1. calcite-type barium carbonate: ML-DFT (r2SCAN) α_V/3 at room temperature 16.1 ppm/K
2. ZrOs2 deposited on AlGaAs2(001): ML-r²SCAN with HSE06 band edges (remark: this method failed a lab check) Φ_Bn 0.76 eV
3. monoclinic Ni5Sn3 (space group C2/c): ML-DFT (r2SCAN) (remark: without LO-TO splitting) highest-frequency Γ mode without LO–TO splitting 271 cm^-1
4. Hf13Mg6Ti6CoN22 (space group P1): ML-DFT (r2SCAN) predicted VBM–CBM gap 0.00 eV
5. Re on amorphous SiO2: ML-DFT (r2SCAN) (remark: a learned potential made the glass; this method failed a lab check) eWF 4.29 eV
6. monoclinic lithium niobate (space group P21/c), neutral v(O) defect, O-rich: ML-DFT (r2SCAN) E_form 5.78 eV
7. Ag2As3P (space group P212121), temperature: 300: ML-DFT (r2SCAN) r2SCAN-BTE orientationally averaged lattice thermal conductivity at room temperature in the isotopically pure limit 0.80 W/(m K)
8. triclinic RaGeO3 (space group P-1), neutral v(Ge) defect, Ge-rich: ML-DFT (r2SCAN) E_form 7.97 eV
9. orthorhombic Cu2MoO4 (space group Fddd), Nb(Mo) defect, growth conditions most conducive to defect formation: ML-r²SCAN with HSE06 band edges (remark: further charges may be stable) formation energy with the Fermi level at midgap 1.24 eV
10. S impurity in HCP Co at T = 900 K: ML-DFT (r2SCAN) ΔG_seg at grain boundaries -0.92 eV
11. Sb3AsTe2 (space group C2/c): ML-r²SCAN+rVV10 formation energy from the elements 0.04 eV atom⁻¹
12. Na3CoNi3S8 (space group R-3m): ML-hybrid DFT (HSE06) predicted VBM–CBM gap 0.98 eV
13. monolayer BiOCl on Al(110): ML-r²SCAN+rVV10 unrelaxed work of separation W_sep 0.34 J m-2
14. Na4Ca6PaPtS12 (space group P21/c): ML-DFT (r2SCAN) electronic dielectric permittivity ε_el (r2SCAN meta-GGA) 5.47
15. Y4MnNbSi6 (space group P2/m): ML-DFT (PBEsol) room-temperature resistivity 95 micro-ohm cm
16. Y5Zn3GeMo5Ir2 (space group P4mm), (110) surface: ML-DFT (r2SCAN) work function Φ 3.62 eV